Machine-learning estimates, not calculations

1. Mo3B2(201) (P4/mbm)/LuPd(110) (Pm-3m) interface: ML-estimated r2SCAN+rVV10 work of separation (WoS) 3.45 J/m²
2. TiSi2(111) (Fddd)/Na2PtO2(001) (Immm) interface: ML-estimated r2SCAN+rVV10 (remark: this method failed a lab check: work of separation) work of separation (WoS) 0.8 J/m²
3. Fd-3m SrPd2(100) on Fm-3m Xe(100): ML-estimated r2SCAN+rVV10 (remark: this method failed a lab check: work of separation) work of separation (WoS) 0.29 J/m²
4. K(110) on ZnWO4(010): ML-estimated r2SCAN+rVV10 (remark: this method failed a lab check: a work of adhesion's change between two substrates) interfacial cleavage energy 0.78 J/m²
5. TiB2(10-11) (P6/mmm)/InGaO3(0001) (P6_3/mmc) interface: ML-estimated r2SCAN+rVV10 (remark: this method failed a lab check: work of separation) work of separation (WoS) 2.06 J/m²
6. Hf(0001) on NaTaO3(120): ML-estimated r2SCAN+rVV10 (remark: this method failed a lab check: a work of adhesion's change between two substrates) interfacial cleavage energy 2.37 J/m²
7. Co2FeAl(110) (Fm-3m)/Pt(100) (Fm-3m) interface: ML-estimated r2SCAN+rVV10 work of separation (WoS) 4.83 J/m²
8. V(100) (Im-3m)/Ti8C5(01-12) (R-3m) interface: ML-estimated r2SCAN+rVV10 work of separation (WoS) 4.87 J/m²
9. HfZrO4(001) (P2_1) [ferroelectric hafnia (100)]/Ge4As2Te7(0001) (R-3m) interface: ML-estimated r2SCAN+rVV10 work of separation (WoS) 0.44 J/m²
10. TiN(001) on Ti2N(110): ML-estimated r2SCAN+rVV10 (remark: this method has passed no lab check, and failed one on pairs that react) interfacial cleavage energy 2.17 J/m²
11. AgInSe2(101) (I-42d)/ZnCl2(010) (Pna2_1) interface: ML-estimated r2SCAN+rVV10 work of separation (WoS) 0.53 J/m²
12. W(100) (Im-3m)/LaNi2(100) (Fd-3m) interface: ML-estimated r2SCAN+rVV10 work of separation (WoS) 4.07 J/m²